According to ML-r2SCAN+rVV10, amorphous Sn$_{15.9}$Ga$_{11.2}$Zn$_{9.3}$In$_{2.3}$O$_{61.3}$ (remark: a learned potential made the glass) has a mass density ρ$_m$ of 6.1 g/cm³.
At the ML-r2SCAN+rVV10 level, amorphous Al$_{24.7}$P$_{12.2}$Ti$_5$O$_{19.2}$N$_{38.9}$ (remark: a learned potential made the glass) shows a mass density ρ$_m$ of 3.2 g/cm³.
According to ML-r2SCAN+rVV10, amorphous Ga$_{15.3}$Sn$_{11.9}$In$_8$Zn$_{3.1}$O$_{61.8}$ (remark: a learned potential made the glass) has a mass density ρ$_m$ of 6.1 g/cm³.
According to ML-r2SCAN+rVV10, amorphous Si$_{12.3}$Zr$_{11.6}$Al$_{11.3}$O$_{64.8}$ (remark: a learned potential made the glass) has a mass density ρ$_m$ of 3.6 g/cm³.
At the ML-DFT (r2SCAN) level, amorphous iron-germanium-boron-carbon (56 at.% Fe, 11 at.% Ge, 30 at.% B and 3 at.% C) (remark: a learned potential made the glass) shows a mass density ρ$_m$ of 7.0 g/cm³.
According to ML-r2SCAN+rVV10, amorphous Al73Zn27 oxynitride with 16% N (remark: a learned potential made the glass) has a mass density ρ$_m$ of 3.6 g/cm³.
According to ML-r2SCAN+rVV10, amorphous Si85B8Zr7 oxynitride with 11% N (remark: a learned potential made the glass) has a mass density ρ$_m$ of 2.5 g/cm³.
According to ML-r2SCAN+rVV10, amorphous magnesium-silicon-selenium (45 at.% Mg, 20 at.% Si and 35 at.% Se) (remark: a learned potential made the glass) has a mass density ρ$_m$ of 3.1 g/cm³.
At the ML-r2SCAN+rVV10 level, amorphous germanium-arsenic-selenium (19 at.% Ge, 18 at.% As and 63 at.% Se) (remark: a learned potential made the glass) shows a mass density ρ$_m$ of 4.2 g/cm³.
According to ML-r2SCAN+rVV10, amorphous Y$_{26.3}$Hf$_{6.6}$La$_{5.8}$O$_{61.3}$ (remark: a learned potential made the glass) has a mass density ρ$_m$ of 6.0 g/cm³.
According to ML-r2SCAN+rVV10, amorphous B$_{26.4}$Ti$_{11.3}$O$_{62.3}$ (remark: a learned potential made the glass) has a mass density ρ$_m$ of 2.5 g/cm³.
According to ML-r2SCAN+rVV10, amorphous In–Si–Zn–Ga–O (20.9 at.% In, 10.9 at.% Si, 4.7 at.% Zn, 2.3 at.% Ga and 61.2 at.% O) (remark: a learned potential made the glass) has a mass density ρ$_m$ of 5.4 g/cm³.
According to ML-DFT (r2SCAN), amorphous Fe80La16Co4 (remark: a learned potential made the glass) has a mass density ρ$_m$ of 7.2 g/cm³.
At the ML-r2SCAN+rVV10 level, amorphous silicon-arsenic-selenium (27 at.% Si, 34 at.% As and 39 at.% Se) (remark: a learned potential made the glass) shows a mass density ρ$_m$ of 3.7 g/cm³.
At the ML-DFT (r2SCAN) level, amorphous tungsten-molybdenum-tantalum (75 at.% W, 20 at.% Mo and 5 at.% Ta) (remark: a learned potential made the glass) shows a mass density ρ$_m$ of 16.3 g/cm³.
According to ML-r2SCAN+rVV10, amorphous Co49Al27B20Zr4 oxynitride with 16% N (remark: a learned potential made the glass) has a mass density ρ$_m$ of 4.1 g/cm³.
At the ML-r2SCAN+rVV10 level, amorphous Ta33As13S30P24 (remark: a learned potential made the glass) shows a mass density ρ$_m$ of 7.5 g/cm³.
According to ML-r2SCAN+rVV10, amorphous Si$_{24.8}$Al$_{6.8}$Ca$_{4.3}$O$_{64.1}$ (remark: a learned potential made the glass) has a mass density ρ$_m$ of 2.4 g/cm³.
According to ML-r2SCAN+rVV10, amorphous tantalum-niobium-arsenic-selenium (37 at.% Ta, 18 at.% Nb, 39 at.% As and 6 at.% Se) (remark: a learned potential made the glass) has a mass density ρ$_m$ of 10.3 g/cm³.
At the ML-r2SCAN+rVV10 level, amorphous Zr$_{18.7}$W$_{11}$O$_{70.3}$ (remark: a learned potential made the glass) shows a mass density ρ$_m$ of 5.8 g/cm³.
At the ML-DFT (r2SCAN) level, amorphous iron-aluminum-boron (58 at.% Fe, 26 at.% Al and 16 at.% B) (remark: a learned potential made the glass) shows a mass density ρ$_m$ of 6.0 g/cm³.
At the ML-r2SCAN+rVV10 level, amorphous Sc$_{18.5}$P$_{9.1}$Al$_{8.7}$O$_{63.6}$ (remark: a learned potential made the glass) shows a mass density ρ$_m$ of 3.3 g/cm³.
At the ML-DFT (r2SCAN) level, amorphous Ca59Ti30Fe11 (remark: a learned potential made the glass) shows a mass density ρ$_m$ of 2.3 g/cm³.
At the ML-r2SCAN+rVV10 level, amorphous (Sn$_{0.84}$Hf$_{0.16}$)O$_2$ (remark: a learned potential made the glass) shows a mass density ρ$_m$ of 7.0 g/cm³.
According to ML-r2SCAN+rVV10, amorphous Nb50Al26Si15Zr9 oxide (remark: a learned potential made the glass) has a mass density ρ$_m$ of 3.9 g/cm³.
According to ML-r2SCAN+rVV10, amorphous Si62Mg38 oxynitride with 59% N (remark: a learned potential made the glass) has a mass density ρ$_m$ of 2.9 g/cm³.
At the ML-r2SCAN+rVV10 level, amorphous Si$_{24.2}$Mg$_{22.3}$O$_{19.3}$N$_{34.3}$ (remark: a learned potential made the glass) shows a mass density ρ$_m$ of 2.9 g/cm³.
At the ML-r2SCAN+rVV10 level, amorphous Si21Sb7Te72 (remark: a learned potential made the glass) shows a mass density ρ$_m$ of 4.9 g/cm³.
At the ML-r2SCAN+rVV10 level, amorphous germanium-silicon-tellurium (47 at.% Ge, 26 at.% Si and 27 at.% Te) (remark: a learned potential made the glass) shows a mass density ρ$_m$ of 4.8 g/cm³.
According to ML-r2SCAN+rVV10, amorphous Si89Ta11 oxide (remark: a learned potential made the glass) has a mass density ρ$_m$ of 2.8 g/cm³.
At the ML-r2SCAN+rVV10 level, amorphous germanium-silicon-arsenic-selenium (32 at.% Ge, 14 at.% Si, 7 at.% As and 47 at.% Se) (remark: a learned potential made the glass) shows a mass density ρ$_m$ of 4.3 g/cm³.
According to ML-r2SCAN+rVV10, amorphous Au71Ni15Al9Ti5 oxide (remark: a learned potential made the glass) has a mass density ρ$_m$ of 8.6 g/cm³.